Approximate values: calculated results with some random noise added.

Based on approximate HSE06 hybrid DFT, the transition level (2+/0) below E_c for F on O's site next to Sn on Ga's site in beta-Ga2O3 (C2/m) is estimated at 0.72 eV.
The table lists the approximate HSE06 hybrid DFT transition level (3+/1+) below E_c for F on C's site in 4H-SiC (P63mc) as 1.8 eV.
For oxygen replacing nitrogen paired with zirconium replacing aluminum in w-aluminum nitride, the approximate HSE06 hybrid DFT double acceptor level (1−/2−) below E_c is 0.28 eV.
The short answer is that the approximate HSE06 hybrid DFT double acceptor level (1−/2−) below E_c for gold at a substitutional site paired with a sodium interstitial in diamond cubic silicon is about 0.33 eV.
The predicted double acceptor level (1−/2−) below E_c for an aluminum vacancy defect in zinc-blende aluminum arsenide (remark: v_Al can rearrange into a lower defect), using approximate HSE06 hybrid DFT, is about 1.22 eV.
Entry for carbon replacing nitrogen paired with a fluorine interstitial in wurtzite gallium nitride (P6_3mc, No. 186) (remark: C_N–F_i can rearrange into a lower defect): approximate HSE06 hybrid DFT transition level (0/2−) below E_c = 0.79 eV.
This section concerns aluminum replacing hafnium paired with scandium replacing hafnium in HZO (HfZrO4) (Pc, No. 7, an ordered alloy) (remark: the host may rearrange around Al_Hf–Sc_Hf(+1); the host may rearrange around Al_Hf–Sc_Hf(0)), whose donor level (1+/0) below E_c in approximate HSE06 hybrid DFT is about 5.00 eV.
If you need the acceptor level (0/1−) below E_c for tungsten replacing hafnium paired with an oxygen vacancy defect in monoclinic hafnia (P2_1/c, No. 14), approximate HSE06 hybrid DFT gives about 1.4 eV.
Based on approximate HSE06 hybrid DFT, the transition level (0/2−) below E_c for C on B's site next to Mg on B's site in h-BN (P63/mmc) (remark: C_B–Mg_B(-2) has rearranged away from the named sites) is estimated at 0.59 eV.
Note that the approximate HSE06 hybrid DFT double acceptor level (1−/2−) below E_c for sodium replacing zinc paired with sodium replacing zinc in zincite (zinc oxide) is 1.52 eV.
The acceptor level (0/1−) below E_c obtained with approximate HSE06 hybrid DFT for fluorine replacing oxygen paired with a silicon vacancy defect in sinoite (disilicon dinitride oxide) (remark: the host may rearrange around F_O–v_Si(0)) is 4.1 eV.
At the approximate HSE06 hybrid DFT level, the transition level (2+/0) below E_c for nitrogen replacing oxygen paired with titanium replacing indium in bixbyite indium(III) oxide is 0.52 eV.
Approximate HSE06 hybrid DFT | an oxygen self-interstitial in monoclinic gallium(III) oxide | donor level (1+/0) below E_c | 2.56 eV
For a selenium vacancy defect paired with a hydrogen interstitial in sphalerite zinc selenide (remark: at or just beyond a band edge in HSE06), the transition level (3+/1+) below E_c at the approximate HSE06 hybrid DFT level of theory is about 2.72 eV.
The entry for Si on La's site next to interstitial H in hexagonal La2O3 (P-3m1) records the approximate HSE06 hybrid DFT transition level (0/2−) below E_c as 0.6 eV.
The approximate HSE06 hybrid DFT value of the acceptor level (0/1−) below E_c for lithium replacing zinc paired with magnesium replacing zinc in wurtzite zinc oxide is about 2.03 eV.
For a system consisting of gallium replacing magnesium paired with titanium replacing magnesium in rock-salt magnesium oxide, the approximate HSE06 hybrid DFT double donor level (2+/1+) below E_c is 2.09 eV.
